Estimates, from a fitted model

Students should remember that Mg2Si0.9Ge0.1 has an ML-estimated elastic constant C44 of 49.6 GPa.